Approximate values from a learned model for materials that may not exist (not first-principles results):

Sr5Se4Te(11-20) (R3m) | ML-r2SCAN | ionization energy: 4.54 eV